Estimated by a model fitted to DFT

formula	method	remark	result
P63/mmc Ho(10-10) on I4/mmm BaO2(110)	estimated r2SCAN+rVV10	this method failed a lab check: work of separation	work per unit area to separate the interface into two free surfaces 4.34 J/m2
Ca(111) on SiO2(111) (α-cristobalite structure)	estimated r2SCAN+rVV10	this method failed a lab check: a work of adhesion's change between two substrates	reversible work per unit area to separate the interface into two free surfaces 1.81 J/m2
hexagonal Mg (0001) grown on tetragonal TiAl3 (112)	estimated r2SCAN+rVV10	-	work per unit area to separate the interface into two free surfaces 1.81 J/m2
orthorhombic V3B4 (110) grown on hexagonal VB2 (10-12)	estimated r2SCAN+rVV10	-	work per unit area to separate the interface into two free surfaces 4.5 J/m2
fcc Co (100) grown on rhombohedral Ni3C (11-23)	estimated r2SCAN+rVV10	-	work per unit area to separate the interface into two free surfaces 4.72 J/m2
Pm-3n V3Si(110) on Cmcm CaAg(001)	estimated r2SCAN+rVV10	-	work per unit area to separate the interface into two free surfaces 2.29 J/m2
CoSi2 (110) covered by CuAu (101)	estimated r2SCAN+rVV10	this method has passed no lab check, and failed one on pairs that react	reversible work per unit area to separate the interface into two free surfaces 2.65 J/m2
P6/mmm YSi2(11-20) on Fm-3m Pd(100)	estimated r2SCAN+rVV10	-	work per unit area to separate the interface into two free surfaces 3.86 J/m2
tetragonal Sn (110) grown on hexagonal MnTe (10-12)	estimated r2SCAN+rVV10	this method failed a lab check: work of separation	work per unit area to separate the interface into two free surfaces 0.8 J/m2
Sr(111) on MoB(112) (α-MoB structure)	estimated r2SCAN+rVV10	this method has passed no lab check, and failed one on pairs that react	reversible work per unit area to separate the interface into two free surfaces 2.15 J/m2
CsCl-type YbPd (110) grown on tetragonal Zr3GeO8 (001)	estimated r2SCAN+rVV10	this method failed a lab check: work of separation	work per unit area to separate the interface into two free surfaces 2.09 J/m2
P4/mbm V3B2(100) on Pm-3m RuAl(100)	estimated r2SCAN+rVV10	-	work per unit area to separate the interface into two free surfaces 7.77 J/m2
cubic ThN (100) grown on cubic InP (100)	estimated r2SCAN+rVV10	this method failed a lab check: work of separation	work per unit area to separate the interface into two free surfaces 1.66 J/m2
delafossite PtCoO2 (01-12) grown on hexagonal Nb2GaC (10-10)	estimated r2SCAN+rVV10	-	work per unit area to separate the interface into two free surfaces 2.24 J/m2
Pbcn W2C(010) on P63/mmc GaS(0001)	estimated r2SCAN+rVV10	this method failed a lab check: work of separation	work per unit area to separate the interface into two free surfaces 1.19 J/m2
half-Heusler YPtSb (100) grown on chalcopyrite AgAlTe2 (101)	estimated r2SCAN+rVV10	-	work per unit area to separate the interface into two free surfaces 1.09 J/m2
Cr(110) on Ta-ended Ta2B(001) (CuAl2 structure)	estimated r2SCAN+rVV10	this method has passed no lab check, and failed one on pairs that react	reversible work per unit area to separate the interface into two free surfaces 4.62 J/m2
C49 ZrSi2 (010) grown on rhombohedral CdCN2 (01-12)	estimated r2SCAN+rVV10	this method failed a lab check: work of separation	work per unit area to separate the interface into two free surfaces 1.63 J/m2
P4/mmm TiAl(001) on Fm-3m Pb(111)	estimated r2SCAN+rVV10	-	work per unit area to separate the interface into two free surfaces 2.61 J/m2
B20 PdGa (110) grown on cubic LaPt2 (110)	estimated r2SCAN+rVV10	-	work per unit area to separate the interface into two free surfaces 2.58 J/m2
Fm-3m Co2FeAl(110) on P4/mmm FePt(001)	estimated r2SCAN+rVV10	-	work per unit area to separate the interface into two free surfaces 4.84 J/m2
rhombohedral CuInO2 (01-12) grown on cubic LuNiSb (110)	estimated r2SCAN+rVV10	-	work per unit area to separate the interface into two free surfaces 1.99 J/m2
fcc Au (111) grown on cubic GeTe (100)	estimated r2SCAN+rVV10	this method failed a lab check: work of separation	work per unit area to separate the interface into two free surfaces 1.19 J/m2
YSi (111) covered by La (111)	estimated r2SCAN+rVV10	this method has passed no lab check, and failed one on pairs that react	reversible work per unit area to separate the interface into two free surfaces 1.96 J/m2